| crystal | space group | system | functional | VBM depth below vacuum [eV] |
|---|---|---|---|---|
| C8H5F | P21 | (011) surface, from the bulk band edges | ML-HSE06 | 6.14 |
| Na5NCl2 | Immm | (011) facet, from the bulk band edges | ML-r²SCAN | 2.77 |
| BaAl2As2 | P21/c | (001) surface, from the bulk band edges | ML-HSE06 | 4.14 |
| LiGaO2 | Pna21 | (110) surface, from the bulk band edges | ML-r²SCAN | 7.20 |
| Ca2GeO4 (dicalcium germanate) | Pnma | (210) facet, from the bulk band edges | ML-r²SCAN | 6.44 |
| SrSb2Te4 | P2_1/m | (103) facet, from the bulk band edges | ML-HSE06 | 4.77 |
| VIrSc2O6 | C2/c | (001) facet, from the bulk band edges | ML-r2SCAN+U | 4.43 |
| Ga2Te3 (digallium tritelluride) | C2/m | (10-1) facet, from the bulk band edges | ML-HSE06 | 5.26 |